These calculated values have been blurred a little, so none is exact

Crystal & Space group & System & Method & Remark & Result \\
\hline
wurtzite AlN & - & complex of an empty Al lattice site and the S-on-N substitution at nearest-neighbour separation & approximate HSE06 & S_N–v_Al can rearrange into a lower defect & transition level above valence band (-1/-2) 2.53 eV \\
4H-SiC & - & nearest-neighbour pair of P on the Si sublattice and Ga at a site normally held by Si & approximate HSE06 & - & energy released by the reaction Ga_Si(-1) + P_Si(+1) → Ga_Si–P_Si(0) 0.24 eV \\
monoclinic HfO2 & P21/c & Mg occupying one Hf site immediately neighbouring substitutional W on the Hf site & approximate HSE06 & - & ε(-1/-2) − E_V 4.12 eV \\
Si-I & - & In_Si-Se_Si complex & approximate HSE06 & - & +1/0 level, VBM-referenced 0.7 eV \\